orthorhombic HMgPd₂In₄ (space group #38) was studied in ML-r²SCAN, where its σ_abs/V for a small spherical nanoparticle in water at λ = 400–700 nm equals 14 μm²/μm³.

Within ML-r²SCAN, orthorhombic Zr₃As₂ (space group #62) is found to have a σ_abs/V for a small spherical nanoparticle in water at λ = 400–700 nm of 15 μm²/μm³.

Within ML-r²SCAN, Mg10Sc2Nb3Cu10 (space group P-6) is found to have a σ_abs/V for a small spherical nanoparticle in water at λ = 400–700 nm of 18 μm²/μm³.

BaGaN (space group P42/mmc) was studied in ML-r²SCAN, where its σ_abs/V for a small spherical nanoparticle in water at λ = 400–700 nm equals 16 μm²/μm³.

orthorhombic Ag₂Y₂Ge₃ (space group #63) was studied in ML-r²SCAN, where its σ_abs/V for a small spherical nanoparticle in water at λ = 400–700 nm equals 12 μm²/μm³.

trigonal Al₃Ir₄HfIn₂ (space group #151) was studied in ML-r²SCAN, where its σ_abs/V for a small spherical nanoparticle in water at λ = 400–700 nm equals 13 μm²/μm³.

Within ML-r²SCAN, orthorhombic Li₄NiBa (space group #65) is found to have a σ_abs/V for a small spherical nanoparticle in water at λ = 400–700 nm of 31 μm²/μm³.

tetragonal Cu₄Pt (space group #87) was studied in ML-r²SCAN, where its σ_abs/V for a small spherical nanoparticle in water at λ = 400–700 nm equals 20 μm²/μm³.

Within ML-r²SCAN, monoclinic Ru₃Pd₇Ag₁₂Al₆Y₁₀ (space group #12) is found to have a σ_abs/V for a small spherical nanoparticle in water at λ = 400–700 nm of 21 μm²/μm³.

cubic Ru₄IrVTiTa (space group #225) was studied in ML-r²SCAN, where its σ_abs/V for a small spherical nanoparticle in water at λ = 400–700 nm equals 6.4 μm²/μm³.

Within ML-r2SCAN+rVV10, tetragonal Au₄AsTe₃ (space group #123) is found to have a σ_abs/V for a small spherical nanoparticle in water at λ = 400–700 nm of 13 μm²/μm³.

Within ML-r²SCAN, tetragonal SnMnTi (space group #129) is found to have a σ_abs/V for a small spherical nanoparticle in water at λ = 400–700 nm of 15 μm²/μm³.